{"formula": "Y2O3(110) with a Hf(0001) overlayer", "xc": "ML-r2SCAN+rVV10 with HSE06 band edges", "Schottky barrier height for electrons [eV]": 1.30}
{"formula": "Pt3Sn(111) on LaInO3(100) (orthorhombic perovskite structure)", "xc": "ML-r2SCAN+rVV10 with HSE06 band edges", "Schottky barrier height for electrons [eV]": 2.03}
{"formula": "YAlO3(100) with a Ni(111) overlayer", "xc": "ML-r2SCAN+rVV10 with HSE06 band edges", "Schottky barrier height for electrons [eV]": 3.39}
{"formula": "AlF3(11−20) with a CoAl(110) overlayer", "xc": "ML-r2SCAN+rVV10 with HSE06 band edges", "Schottky barrier height for electrons [eV]": 2.31}
{"formula": "Hf(0001) on GeO2(100) (rutile structure)", "xc": "ML-r2SCAN+rVV10 with HSE06 band edges", "Schottky barrier height for electrons [eV]": 0.17}
{"formula": "NaTaO3(120) with an Al(001) overlayer", "xc": "ML-r2SCAN+rVV10 with HSE06 band edges", "Schottky barrier height for electrons [eV]": -0.17}
{"formula": "CaZrO3(001) with a Cu(001) overlayer", "xc": "ML-r2SCAN+rVV10 with HSE06 band edges", "Schottky barrier height for electrons [eV]": 1.81}
{"formula": "LaOBr(001) with a Co(0001) overlayer", "xc": "ML-r2SCAN+rVV10 with HSE06 band edges", "Schottky barrier height for electrons [eV]": 1.42}
{"formula": "Ru(0001) on AlF3(01−12) (rhombohedral trifluoride structure)", "xc": "ML-r2SCAN+rVV10 with HSE06 band edges", "Schottky barrier height for electrons [eV]": 2.34}
{"formula": "Si2N2O(110) with a TiN(001) overlayer", "xc": "ML-r2SCAN+rVV10 with HSE06 band edges", "Schottky barrier height for electrons [eV]": 3.67}
{"formula": "Li-terminated LiAlO2(101) with a Pt3Sn(111) overlayer", "xc": "ML-r2SCAN+rVV10 with HSE06 band edges", "Schottky barrier height for electrons [eV]": 3.29}
{"formula": "Nb(110) on CuAlO2(01−12) (delafossite structure)", "xc": "ML-r2SCAN+rVV10 with HSE06 band edges", "Schottky barrier height for electrons [eV]": 1.72}
{"formula": "TiO2-terminated BaTiO3(001) with a Ni(111) overlayer", "xc": "ML-r2SCAN+rVV10 with HSE06 band edges", "Schottky barrier height for electrons [eV]": 0.14}
{"formula": "K-terminated KMgF3(001) with an Os(0001) overlayer", "xc": "ML-r2SCAN+rVV10 with HSE06 band edges", "Schottky barrier height for electrons [eV]": 6.05}
{"formula": "BaF2(111) with a W(110) overlayer", "xc": "ML-r2SCAN+rVV10 with HSE06 band edges", "Schottky barrier height for electrons [eV]": 2.89}
{"formula": "BaF2(110) with a Re(0001) overlayer", "xc": "ML-r2SCAN+rVV10 with HSE06 band edges", "Schottky barrier height for electrons [eV]": 3.41}